Machine-learning estimates, not calculations

the orthorhombic YF₃(010)/tetragonal Ba₂ZnN₂(001) interface was studied in ML-r²SCAN+rVV10, where its work of separation W_sep equals 0.51 J/m2.
the trigonal Ti₃O(101̄0)/rhombohedral PtTe(0001) interface was studied in ML-r²SCAN+rVV10, where its work of separation W_sep equals 2.31 J/m2.
the monoclinic MoO₂(100)/orthorhombic Ni₂Ge(001) interface was studied in ML-r²SCAN+rVV10, where its work of separation W_sep equals 1.94 J/m2.
Within ML-r²SCAN+rVV10, the tetragonal NbAs(001)/rhombohedral Ni₃Se₂(112̄0) interface is found to have a work of separation W_sep of 4.19 J/m2.
Within ML-r²SCAN+rVV10, the rhombohedral Ca₂AsI(0001)/trigonal ZrS₂(0001) interface is found to have a work of separation W_sep of 0.17 J/m2.
the tetragonal LaOF(100)/tetragonal CuInSe₂(110) interface was studied in ML-r²SCAN+rVV10, where its work of separation W_sep equals 1.13 J/m2.
the NaTl-type LiGa(111)/monoclinic Hf₂Te(001) interface was studied in ML-r²SCAN+rVV10, where its work of separation W_sep equals 0.78 J/m2.
orthorhombic perovskite-structured LaScO₃(100) with a Ni(111) overlayer was studied in ML-r²SCAN+rVV10 (remark: this method failed a lab check: a work of adhesion's change between two substrates), where its work of separation W_sep equals 1.57 J/m2.
Within ML-r²SCAN+rVV10, P4/mmm CuAu(001) on P63/mmc Pt2Si3(10-10) is found to have a work of separation W_sep of 2.92 J/m2.
F-43m InP(110) on Pnma Sr3SiO(100) was studied in ML-r²SCAN+rVV10, where its work of separation W_sep equals 1.39 J/m2.
Within ML-r²SCAN+rVV10, the trigonal Ta₂C(011̄1)/hexagonal ZnO(101̄0) interface (remark: this method failed a lab check: work of separation) is found to have a work of separation W_sep of 2.52 J/m2.
Within ML-r²SCAN+rVV10, Fm-3m Li2Te(111) on P-4m2 Ga2AsP(001) [zincblende (100)] is found to have a work of separation W_sep of 0.71 J/m2.
Within ML-r²SCAN+rVV10, the orthorhombic ScGe(111)/L10 NbIr(110) interface is found to have a work of separation W_sep of 3.34 J/m2.
Within ML-r²SCAN+rVV10, Zr-ended orthorhombic perovskite-structured SrZrO₃(010) with an Al(001) overlayer (remark: this method failed a lab check: a work of adhesion's change between two substrates) is found to have a work of separation W_sep of 1.21 J/m2.
C(110) (diamond type) with a Ba(110) overlayer was studied in ML-r²SCAN+rVV10 (remark: this method failed its lab check), where its work of separation W_sep equals 2.54 J/m2.
Within ML-r²SCAN+rVV10, P-62m Pd2Si(10-10) on P21/m MoTe2(001) is found to have a work of separation W_sep of 1.36 J/m2.
the bcc Nb(110)/rhombohedral Bi₂Te₂Se(0001) interface was studied in ML-r²SCAN+rVV10 (remark: this method failed a lab check: work of separation), where its work of separation W_sep equals 2.15 J/m2.
Within ML-r²SCAN+rVV10, the C40 TaGe₂(0001)/cubic BeS(110) interface (remark: this method failed a lab check: work of separation) is found to have a work of separation W_sep of 0.75 J/m2.
Within ML-r²SCAN+rVV10, Ga₂O₃(0001) (corundum type) with a Mg(0001) overlayer (remark: this method failed a lab check: a work of adhesion's change between two substrates) is found to have a work of separation W_sep of 1.86 J/m2.
P63/mmc Os(0001) on P63/mmc Mg(0001) was studied in ML-r²SCAN+rVV10, where its work of separation W_sep equals 3.13 J/m2.
the cubic TaC(100)/scheelite CaWO₄(001) interface was studied in ML-r²SCAN+rVV10 (remark: this method failed a lab check: work of separation), where its work of separation W_sep equals 1.29 J/m2.
Within ML-r²SCAN+rVV10, TiO₂(001) (brookite type) with a Pb(111) overlayer (remark: this method failed a lab check: a work of adhesion's change between two substrates) is found to have a work of separation W_sep of 0.45 J/m2.
the cubic CoGa(110)/L10 NbIr(110) interface was studied in ML-r²SCAN+rVV10, where its work of separation W_sep equals 4.5 J/m2.
C2 Ni5Ge3(110) on Pmn21 Cu2CdSiSe4(110) was studied in ML-r²SCAN+rVV10 (remark: this method failed a lab check: work of separation), where its work of separation W_sep equals 1.16 J/m2.